A fitted model's guesses for materials that may not exist (not calculations).

We ran ML-r²SCAN+rVV10 with HSE06 band edges on Pnma YCuS2(001) on P41212 SiO2(100) and found that its valence band discontinuity ΔEv (positive if higher in YCuS₂) is 3.3 eV.
When a Bi₂Se₃(0001)/PrScO₃(100) stack, coincidence cell 2 is calculated with ML-r²SCAN+rVV10 with HSE06 band edges (remark: 4f levels left out), the valence band discontinuity ΔEv (positive if higher in Bi₂Se₃) is 1.2 eV.
When a KCl(100)/InS(010) stack is calculated with ML-r²SCAN+rVV10 with HSE06 band edges, the valence band discontinuity ΔEv (positive if higher in KCl) is -1.8 eV.
We ran ML-r²SCAN+rVV10 with HSE06 band edges on a Sr₂NBr(0001)/Te₂SO₇(010) stack and found that its valence band discontinuity ΔEv (positive if higher in Sr₂NBr) is 3.5 eV.
When a Zn₂SnO₄(101) [spinel (111)]/Ca₂PI(101̄1) stack is calculated with ML-r²SCAN+rVV10 with HSE06 band edges, the valence band discontinuity ΔEv (positive if higher in Zn₂SnO₄) is -2.2 eV.
When a La₂O₂Te(103)/Bi₂O₂Se(101) stack is calculated with ML-r²SCAN+rVV10 with HSE06 band edges, the valence band discontinuity ΔEv (positive if higher in La₂O₂Te) is 0.7 eV.
We ran ML-r²SCAN+rVV10 with HSE06 band edges on an InSe(0001) [P6̄m2]/Si(110) stack, coincidence cell 4 and found that its valence band discontinuity ΔEv (positive if higher in InSe) is 0.1 eV.
We ran ML-r²SCAN+rVV10 with HSE06 band edges on a BaZrN₂(001)/Sr₃V₂O₈(011̄2) stack and found that its valence band discontinuity ΔEv (positive if higher in BaZrN₂) is 4.0 eV.
We ran ML-r²SCAN+rVV10 with HSE06 band edges on I-4 ZnIn2Se4(100) on Fm-3m PbSe(110), fit 3 and found that its valence band discontinuity ΔEv (positive if higher in ZnIn₂Se₄) is -1.5 eV.
We ran ML-r²SCAN+rVV10 with HSE06 band edges on an InN(0001)A/ZnSnF₆(011̄2) stack and found that its valence band discontinuity ΔEv (positive if higher in InN) is 3.4 eV.
We ran ML-r²SCAN+rVV10 with HSE06 band edges on P2/c Lu2WO6(001) on P42/mnm SnO2(110) and found that its valence band discontinuity ΔEv (positive if higher in Lu₂WO₆) is -0.2 eV.
When a BaF₂(110)/orthorhombic SrZrO₃(001) stack is calculated with ML-r²SCAN+rVV10 with HSE06 band edges, the valence band discontinuity ΔEv (positive if higher in BaF₂) is -3.1 eV.
We ran ML-r²SCAN+rVV10 with HSE06 band edges on a LiO(101̄0)/ZnWO₄(010) stack and found that its valence band discontinuity ΔEv (positive if higher in LiO) is 2.4 eV.
We ran ML-r²SCAN+rVV10 with HSE06 band edges on a Si₃Ge(210) [diamond structure (310)]/ThS₂(100) stack and found that its valence band discontinuity ΔEv (positive if higher in Si₃Ge) is 1.3 eV.
When a Ba₃Nb₂O₈(0001)/β-YF3-type LuF₃(101) stack is calculated with ML-r²SCAN+rVV10 with HSE06 band edges, the valence band discontinuity ΔEv (positive if higher in Ba₃Nb₂O₈) is 3.4 eV.
We ran ML-r²SCAN+rVV10 with HSE06 band edges on a RbPrSe₂(0001)/tetragonal BaTiO₃(100) stack, coincidence cell 2 (remark: 4f levels left out) and found that its valence band discontinuity ΔEv (positive if higher in RbPrSe₂) is 3.1 eV.
When an orthorhombic perovskite BaTiO₃(100)/CuBSe₂(110) stack is calculated with ML-r²SCAN+rVV10 with HSE06 band edges, the valence band discontinuity ΔEv (positive if higher in BaTiO₃) is -1.5 eV.
When a CaSO₄(001)/rhombohedral GeTe(112̄0) stack is calculated with ML-r²SCAN+rVV10 with HSE06 band edges, the valence band discontinuity ΔEv (positive if higher in CaSO₄) is -3.8 eV.
We ran ML-r²SCAN+rVV10 with HSE06 band edges on a SrNb₂O₆(011)/NaMgF₃(001) stack, coincidence cell 3 and found that its valence band discontinuity ΔEv (positive if higher in SrNb₂O₆) is 2.9 eV.
When an Y₂GeO₅(101̄)/As₂Te₃(001) stack is calculated with ML-r²SCAN+rVV10 with HSE06 band edges, the valence band discontinuity ΔEv (positive if higher in Y₂GeO₅) is -3.3 eV.
When a Ba₄Ta₂O₉(101̄2)/hexagonal MoTe₂(0001) stack is calculated with ML-r²SCAN+rVV10 with HSE06 band edges, the valence band discontinuity ΔEv (positive if higher in Ba₄Ta₂O₉) is -1.0 eV.
We ran ML-r²SCAN+rVV10 with HSE06 band edges on Fm-3m NaCl(100) on P63/mmc MoTe2(0001) and found that its valence band discontinuity ΔEv (positive if higher in NaCl) is -2.5 eV.
We ran ML-r²SCAN+rVV10 with HSE06 band edges on an InSb(110)/Si(110) stack, coincidence cell 2 and found that its valence band discontinuity ΔEv (positive if higher in InSb) is 0.1 eV.
We ran ML-r²SCAN+rVV10 with HSE06 band edges on a Nd₂O₂S(011̄1)/t-HfO₂(100) stack, coincidence cell 2 (remark: 4f levels left out) and found that its valence band discontinuity ΔEv (positive if higher in Nd₂O₂S) is 1.3 eV.